Estimates, from a fitted model

Columns: ML-estimated work function [electron volts]; ML-estimated volume per atom V₀ [Å^3]
AlV2Te4 = 4.78 25.4
Ba2NCl = 2.49 27.5
Cs2RbCuF6 = 4.74 19.12
Ba2ErBr7 = 4.29 32.9
SrCaB2Si2N6 = 4.00 11.73
Ba0.49Sr0.51TiO3 = 4.32 12.36
Tb2TcTe2Br6 = 5.00 31.1
BaMn3Te4 = 4.33 30.9
BaBr6 = 5.23 34.7
CrTeO4 = 5.97 11.66
NbPd2 = 4.90 15.30
IrC4O4 = 5.33 16.50
Al2Sc3 (space group P42/mnm) = 3.72 20.8
CoPt2 = 5.26 13.87
TlBi0.6Sb0.4Te2 = 4.75 33.4
Ti2Sn3S10 = 5.57 21.5
Co2Tl2Fe12Na = 3.88 13.57
Mg2O = 3.55 12.89
GeO = 5.52 15.04
Ba3Cr2Cu3S3F7 = 4.39 16.65
LuBi3Te5 = 5.04 32.9
NdGa6 = 4.00 19.75
P2Se2O3 (space group I-4c2) = 5.22 21.4
LuB6 = 4.87 9.52